About these data: all values are estimated by a machine-learned model of the named method and are neither calculated nor measured. Some random noise has been added.

What does surrogate HSE06 give for the neutral-state binding energy of a pair of adjacent defects in AlAs (F-43m) comprising S substituting for As and N substituting for As? 0.42 eV.
The binding energy (neutral pair relative to its separate neutral parts, positive if bound) that surrogate HSE06 assigns to interstitial C as a nearest neighbour of one Mo atom in an interstitial position in polar orthorhombic HfO2 is 2.9 eV.
For a system consisting of monoclinic HfO2 with a single P atom replacing Hf sitting right next to the Nb_Hf substitutional defect (remark: all defects neutral), the surrogate HSE06 defect-defect binding energy is 1.4 eV.
Estimated binding energy for In substituting for Ga in the first coordination shell of one S atom in an interstitial position in Ga2O3 (C2/m) (remark: all defects neutral) (surrogate HSE06): about 0.6 eV.
For the nearest-neighbour pair of Ca occupying one In site and Au at an interstitial site in InP (F-43m), we find the surrogate HSE06 neutral-state binding energy to be 1.52 eV.
As for α-Al2O3 with the Se_O substitutional defect sitting right next to the Zn_i defect, the pair stabilization energy (energy saved by combining two neutral defects into a neutral complex) with surrogate HSE06 comes out at 0.1 eV.
The surrogate HSE06 data give the binding energy (drop in energy from two distant neutral defects to one neutral pair) for the 1NN complex of Cr occupying one Ca site with Br on the F sublattice in CaF2 as 0.8 eV.
Q: What is the surrogate HSE06 binding energy (drop in energy from two distant neutral defects to one neutral pair) for a pair of adjacent defects in monolayer MoS2 comprising the S monovacancy and one vanadium atom in place of a host Mo atom? A: about 1.77 eV.
The predicted binding energy (cost of moving the two defects far apart, all species neutral) for InP (F-43m) containing an extra Zn atom between lattice sites and one Mo atom in an interstitial position as nearest neighbours, using surrogate HSE06, is 0.7 eV.
